orthorhombic LaCo6Si4 (Pmm2, no. 25) by ML-DFT-PBEsol → ρ(300 K) 51 uOhm cm
ScNiAl4 (Cmcm) by ML-DFT-r2SCAN → ρ(300 K) 18.3 uOhm cm
cubic LiPdAl2 (Fm-3m, no. 225) by ML-DFT-r2SCAN → ρ(300 K) 5.8 uOhm cm
CaPdSb (F-43m) by ML-PBEsol+SOC → ρ(300 K) 25.1 uOhm cm
HfZrCu2Ni2Rh2 (P4/mmm) by ML-DFT-r2SCAN → ρ(300 K) 13.1 uOhm cm
hexagonal BaPdSi (P-6m2, no. 187) by ML-DFT-r2SCAN → ρ(300 K) 30.3 uOhm cm
tetragonal BaCo4Pt2 (P42/mnm, no. 136) by ML-DFT-r2SCAN → ρ(300 K) 23.3 uOhm cm
tetragonal Y2MgSi2 (P4/mbm, no. 127) by ML-DFT-r2SCAN → ρ(300 K) 32.1 uOhm cm
rhombohedral In4Co6Mo3C (R-3m, no. 166) by ML-DFT-PBEsol → ρ(300 K) 95 uOhm cm
trigonal Mn4ZnInFe2C3 (P-3m1, no. 164) by ML-DFT-PBEsol → ρ(300 K) 72 uOhm cm
tetragonal BaLaSiGe (I4/mmm, no. 139) by ML-DFT-r2SCAN → ρ(300 K) 91 uOhm cm
Ti2Cu9Si2Ir5 (P4mm) by ML-DFT-PBEsol → ρ(300 K) 21.0 uOhm cm
rhombohedral LaSc4BAuC2 (R-3m, no. 166) by ML-DFT-r2SCAN → ρ(300 K) 77 uOhm cm
Ca2MgNi3Ge3 (C2/m) by ML-DFT-r2SCAN → ρ(300 K) 28.8 uOhm cm
cubic SrMg2 (Fd-3m, no. 227) by ML-PBEsol+SOC → ρ(300 K) 16.0 uOhm cm
hexagonal Ti4Ta2Ge3C4 (P-6m2, no. 187) by ML-DFT-r2SCAN → ρ(300 K) 24.5 uOhm cm
hexagonal LiSrSn (P-6m2, no. 187) by ML-PBEsol+SOC → ρ(300 K) 65 uOhm cm
tetragonal HfPt3P (P4/nmm, no. 129) by ML-DFT-r2SCAN → ρ(300 K) 58 uOhm cm
monoclinic Ni4CuSb (C2/m, no. 12) by ML-DFT-PBEsol → ρ(300 K) 10.8 uOhm cm
Ni2Be3Ge (R32) by ML-DFT-PBEsol → ρ(300 K) 17.4 uOhm cm
monoclinic KCr15S24 (P2/m, no. 10) by ML-DFT-r2SCAN → ρ(300 K) 201 uOhm cm
CaRhSn2 (Cmcm) by ML-DFT-r2SCAN → ρ(300 K) 19.5 uOhm cm
orthorhombic LaPt3 (C2221, no. 20) by ML-DFT-r2SCAN → ρ(300 K) 46.5 uOhm cm
hexagonal NbNi6Cu (P-6m2, no. 187) by ML-DFT-PBEsol → ρ(300 K) 26.6 uOhm cm
hexagonal MoGaGe (P6122, no. 178) by ML-PBEsol+SOC → ρ(300 K) 61 uOhm cm
orthorhombic ZrFeIrGa (Pmm2, no. 25) by ML-DFT-r2SCAN → ρ(300 K) 56 uOhm cm
tetragonal Sc2Mg3Co (P4/mmm, no. 123) by ML-DFT-r2SCAN → ρ(300 K) 17.9 uOhm cm
tetragonal CaRuCu (P4/nmm, no. 129) by ML-DFT-r2SCAN → ρ(300 K) 17.6 uOhm cm
monoclinic Mn3S4 (C2/m, no. 12) by ML-DFT-PBEsol → ρ(300 K) 101 uOhm cm
orthorhombic CaYAg (Pnma, no. 62) by ML-DFT-r2SCAN → ρ(300 K) 59 uOhm cm
monoclinic Cu5Ag6Sn9 (Pm, no. 6) by ML-DFT-r2SCAN → ρ(300 K) 14.2 uOhm cm
hexagonal Zr4SnTe3 (P-6m2, no. 187) by ML-DFT-PBEsol → ρ(300 K) 39.2 uOhm cm